Approximate values from a learned model for materials that may not exist

ML-r2SCAN+rVV10 run on a-SiO2–Ta2O5–TiO2–Ga2O3 (51.9 mol% SiO2, 14.8 mol% Ta2O5, 24.7 mol% TiO2, 8.6 mol% Ga2O3) (remark: a learned potential made the glass) finished: density (d) = 4.2 g/cm³